{"compound": "H3O2", "space_group": "C2/c, #15", "method": "ML-r²SCAN", "ε_elec from r2SCAN": 2.14}
{"compound": "manganese selenate (MnSeO4)", "space_group": "Cmcm, #63", "method": "ML-HSE06", "ε∞": 3.06}
{"compound": "Ho2CdS4", "space_group": "Fd-3m", "method": "ML-HSE06", "ε∞": 5.30}
{"compound": "Li2Na2GeTe4", "space_group": "C222", "method": "ML-r²SCAN", "ε_elec from r2SCAN": 5.87}
{"compound": "Mg3ZnO4", "space_group": "R-3m, #166", "method": "ML-r²SCAN", "ε∞": 3.35}
{"compound": "KLuW2O8", "space_group": "P-3m1", "method": "ML-r²SCAN", "ε_elec from r2SCAN": 2.81}
{"compound": "C13H12N4O7", "space_group": "P-1, #2", "method": "ML-r2SCAN and r2SCAN+rVV10", "ε∞": 3.15}
{"compound": "ZnPtWO6", "space_group": "P-31c, #163", "method": "ML-r²SCAN", "ε∞": 6.40}